Approximate values from a learned model for materials that may not exist.

Im-3m Mn(110) on Ia-3 In2O3(110) by ML-r2SCAN+rVV10 with HSE06 band edges (remark: this method failed a lab check) -> Schottky barrier to the conduction band -0.4 eV